Surrogate-model predictions

{"compound": "Ge", "system": "interstitial Ta (Ta_i) diffusion, neutral charge state", "method": "surrogate r2SCAN meta-GGA", "migration barrier [eV]": 1.79}
{"compound": "alpha-Al2O3", "space_group": "R-3c", "system": "Fe on Al's site next to Ga on Al's site", "method": "surrogate HSE06 hybrid DFT", "pairing energy (Fe_Al× + Ga_Al× -> (Fe_Al-Ga_Al)×, positive means attraction) [eV]": 0}
{"compound": "aluminum nitride (AlN)", "system": "Ge–Ga complex (Ge_Al–Ga_N)", "method": "ML-predicted HSE06 hybrid DFT", "remark": "shallow levels aren't counted", "E(4+/3+) - E_VBM [eV]": 0.4}
{"compound": "wurtzite GaN", "space_group": "P63mc", "system": "interstitial Ga next to interstitial O", "method": "ML-predicted HSE06 hybrid DFT", "remark": "shallow levels aren't counted", "E(3+/+) - E_VBM [eV]": 1.21}
{"compound": "GaSb", "space_group": "F-43m", "system": "Ti migration by the interstitial mechanism, zinc-blende, charge 0", "method": "surrogate HSE06 hybrid DFT", "migration barrier [eV]": 1.07}
{"compound": "fluorite-type CaF2", "space_group": "Fm-3m", "system": "S–vacancy pair moving on the F sublattice, neutral charge state", "method": "ML-HSE06 hybrid DFT", "migration barrier [eV]": 1.51}
{"compound": "diamond-cubic C", "space_group": "Fd-3m", "system": "interstitial La (La_i) diffusion, 1+ charge state", "method": "estimated r2SCAN meta-GGA", "migration barrier [eV]": 3}
{"compound": "monoclinic HfO2", "system": "Ta–Be complex (Ta_Hf–Be_Hf)", "method": "ML-estimated HSE06 hybrid DFT", "remark": "shallow levels aren't counted", "E(+/-) - E_VBM [eV]": 1.18}
{"compound": "monoclinic ZrO2", "space_group": "P21/c", "system": "In on Zr's site next to interstitial Na", "method": "surrogate HSE06 hybrid DFT", "pairing energy (neutral pair from neutral constituents, positive means attraction) [eV]": 4.99}
{"compound": "CuAu-I ordered InGaAs2", "space_group": "P-4m2", "system": "Sc–Ba complex (Sc_Ga–Ba_In), alloy with ordered site occupancy", "method": "estimated HSE06 hybrid DFT", "pairing energy (Fermi energy at the conduction band edge, positive means attraction) [eV]": -0.05}
{"compound": "rutile TiO2", "space_group": "P4_2/mnm", "system": "vacancy–Ag complex (V_O–Ag_Ti)", "method": "ML-HSE06 hybrid DFT", "pairing energy (Ag_Ti′ + V_O•• -> (Ag_Ti-V_O)•, positive means attraction) [eV]": 0.72}
{"compound": "cubic ZnS", "system": "complex formed by vanadium in an interstitial position and Zn-site Al", "method": "estimated HSE06 hybrid DFT", "pairing energy (Al_Zn• + vanadium_i′ -> (Al_Zn-vanadium_i)×, positive means attraction) [eV]": 0.78}
{"compound": "monoclinic hafnium zirconium oxide (HfZrO4)", "space_group": "Pc", "system": "Sc–Fe complex (Sc_Hf–Fe_Hf), alloy with ordered site occupancy", "method": "ML-HSE06 hybrid DFT", "remark": "shallow levels aren't counted", "E(3-/4-) - E_VBM [eV]": 5.44}
{"compound": "C-type Y2O3", "system": "Na–Co complex (Na_i–Co_i)", "method": "ML-predicted HSE06 hybrid DFT", "pairing energy (Co_i• + Na_i• -> (Co_i-Na_i)••, positive means attraction) [eV]": -0.17}
{"compound": "c-BN", "system": "Zr–O complex (Zr_B–O_N)", "method": "ML-HSE06 hybrid DFT", "remark": "shallow levels aren't counted", "E(+/0) - E_VBM [eV]": 3.78}
{"compound": "Si", "system": "Li–Ta complex (Li_i–Ta_Si)", "method": "surrogate HSE06 hybrid DFT", "pairing energy (Fermi energy at the conduction band edge, positive means attraction) [eV]": 0.31}
{"compound": "La2O3", "space_group": "P-3m1", "system": "Se migration by the interstitial mechanism, hexagonal, charge -2", "method": "ML-r2SCAN meta-GGA", "migration barrier [eV]": 0.97}
{"compound": "orthorhombic Si2N2O", "space_group": "Cmc2_1", "system": "I–Al complex (I_O–Al_Si)", "method": "estimated HSE06 hybrid DFT", "remark": "shallow levels aren't counted", "E(3+/2+) - E_VBM [eV]": 0.14}
{"compound": "LaAlO3", "space_group": "R-3c", "system": "N migration by the interstitial mechanism, rhombohedral, charge +1", "method": "ML-estimated HSE06 hybrid DFT", "migration barrier [eV]": 1.88}
{"compound": "monoclinic Ga2O3", "system": "P–Ge complex (P_O–Ge_Ga)", "method": "estimated HSE06 hybrid DFT", "pairing energy (Ge_Ga• + P_O• -> (Ge_Ga-P_O)••, positive means attraction) [eV]": -0.27}
{"compound": "zinc selenide (ZnSe)", "system": "interstitial Ge (Ge_i) diffusion, 4+ charge state", "method": "ML-predicted r2SCAN meta-GGA", "migration barrier [eV]": 1.62}
{"compound": "rutile SnO2", "space_group": "P42/mnm", "system": "Al on Sn's site next to interstitial Co", "method": "estimated HSE06 hybrid DFT", "remark": "shallow levels aren't counted", "E(2+/+) - E_VBM [eV]": 0.97}
{"compound": "gallium arsenide (GaAs)", "system": "vacancy–Se complex (V_Ga–Se_As)", "method": "surrogate HSE06 hybrid DFT", "pairing energy (Se_As• + V_Ga′′′ -> (Se_As-V_Ga)′′, positive means attraction) [eV]": 1.41}
{"compound": "cubic Sc2O3", "system": "C–Sn complex (C_i–Sn_Sc)", "method": "ML-predicted HSE06 hybrid DFT", "remark": "shallow levels aren't counted", "E_CBM - E(3+/2+) [eV]": 3.03}